Crystal; Method; Shortest nearest-neighbour distance across the interface [Å]
Pm-3m TbMg(110) on P63/mmc La(0001); ML-r2SCAN+rVV10; 3.27
Pm-3m Fe4N(110) on Pnma SnSe(100); ML-r2SCAN+rVV10; 2.44
Fm-3m VN(100) on Imma NiFe2O4(100) [spinel (110)]; ML-r2SCAN+rVV10; 1.90
I-42d SiO2(001) on I4/mmm K2HgO2(001); ML-r2SCAN+rVV10; 1.74
I41/a CaWO4(001) on Cmce Ba5Sb4(201); ML-r2SCAN+rVV10; 2.70
R-3c GaF3(10-14) on P-4m2 HgCdTe2(100) [zincblende (110)]; ML-r2SCAN+rVV10; 2.29
Pnma Ir2Si(001) on P4/mmm Ca3BN3(110); ML-r2SCAN+rVV10; 1.79
P-6m2 WC(10-10) on R-3c CaCO3(10-14); ML-r2SCAN+rVV10; 1.72
I4/mmm Ba2ZrO4(001) on P-4m2 CdZnTe2(112) [zincblende (110)]; ML-r2SCAN+rVV10; 1.95
I41md TaAs(001) on R-3m Bi2Se3(0001); ML-r2SCAN+rVV10; 2.56
P-4m2 AlGaAs2(112) [zincblende (110)] on F-43m CdSe(110); ML-r2SCAN+rVV10; 2.40
P41212 Ti5Si4(001) on I4/mcm TiSb2(110), lattice match 2; ML-r2SCAN+rVV10; 2.52
R-3m BaGeF6(11-20) on Im-3m Cs(110); ML-r2SCAN+rVV10; 2.72
Im-3m Nb(110) on Fm-3m ScS(100); ML-r2SCAN+rVV10; 2.56
R-3m ScAlCO(01-12) on Pnnm Ti2Se(100); ML-r2SCAN+rVV10; 1.97
Pm-3m Sr3SnO(100) on Fm-3m HoS(100); ML-r2SCAN+rVV10; 2.71
Cmcm Ca3VN3(001) on R-3m RbLaSe2(0001); ML-r2SCAN+rVV10; 2.98
I4/mmm Na2HgO2(001) on P-1 Mg2V2O7(010); ML-r2SCAN+rVV10; 2.08
Pm-3m YAg(110) on Cmcm CrB(010); ML-r2SCAN+rVV10; 2.50
Cc Cu2SnS3(010) on P-3m1 Ho2O2Se(0001); ML-r2SCAN+rVV10; 2.04
Pm-3m YPd3(111) on Pm-3m ZrRh3(111); ML-r2SCAN+rVV10; 2.70
F-43m CdS(110) on Ia-3 La2O3(110); ML-r2SCAN+rVV10; 2.19
Fm-3m Cu(111) on P-43m Cu3VSe4(110); ML-r2SCAN+rVV10; 2.38
P63/mmc Ru(0001) on Ia-3d Y3Al5O12(110); ML-r2SCAN+rVV10; 2.05